{"compound": "BaAl2(PO4)2F2", "space_group": "P212121", "method": "ML-r²SCAN + SOC", "conduction-band spin splitting Δ_c [meV]": 0.0}
{"compound": "Ca8IrS2", "space_group": "C2/m", "method": "ML-r²SCAN+rVV10", "absorptive part of the interband relative permittivity at 5 eV": 3.28}